Estimates for ideal, clean interfaces

ML-estimated r²SCAN+rVV10 run on Pm-3m NbO(100) on I41/amd BaCu2O2(001) (remark: this method failed a lab check: work of separation) finished: work of separation = 2 J/m²
ML-estimated r²SCAN+rVV10 run on P63/mmc AgAlO2(10-10) on I4/mmm Ba2ZrO4(001) finished: work of separation = 0.6 J/m²